Machine-learning estimates, not calculations

## monoclinic HfO2 (space group P21/c), first-neighbour pair formed by the Y-on-Hf substitution and S substituting for O
ML-predicted HSE06 results
complex binding energy with E_F at the conduction band's bottom: 0.11 eV